Machine-learning estimates, not calculations

At the ML-r²SCAN+rVV10 level, a Nb<sub>21</sub>S<sub>8</sub>(100) (I4/m)/PdGe(101) (Pnma) stack shows a W<sub>sep</sub> of 2.7 J m⁻².

At the ML-r²SCAN+rVV10 level, a Ta<sub>2</sub>Se(001) (P4/nmm)/Hf<sub>2</sub>S(10-12) (P6<sub>3</sub>/mmc) stack shows a W<sub>sep</sub> of 1.94 J m⁻².

According to ML-r²SCAN+rVV10, a Fe(110) (Im-3m)/Sc<sub>2</sub>S<sub>3</sub>(001) (Fddd) stack (remark: this method failed a lab check: work of separation) has a W<sub>sep</sub> of 1.57 J m⁻².

At the ML-r²SCAN+rVV10 level, P-3m1 BaMg2Sb2(0001) on Fm-3m Mg2Sn(111) shows a W<sub>sep</sub> of 1.33 J m⁻².

At the ML-r²SCAN+rVV10 level, a LiGa(110) (Fd-3m)/BaZrN<sub>2</sub>(001) (P4/nmm) stack (remark: this method failed a lab check: work of separation) shows a W<sub>sep</sub> of 0.93 J m⁻².

According to ML-r²SCAN+rVV10, an Ir<sub>2</sub>P(100) (Fm-3m)/Ti<sub>2</sub>C(100) (Fd-3m) stack has a W<sub>sep</sub> of 5.18 J m⁻².

According to ML-r²SCAN+rVV10, a ZrSiS(001) (P4/nmm)/FeNi<sub>3</sub>(100) (Pm-3m) stack has a W<sub>sep</sub> of 2.57 J m⁻².

At the ML-r²SCAN+rVV10 level, P-6m2 WC(10-10) on Pnma LaInO3(001) (remark: this method failed a lab check: work of separation) shows a W<sub>sep</sub> of 1.69 J m⁻².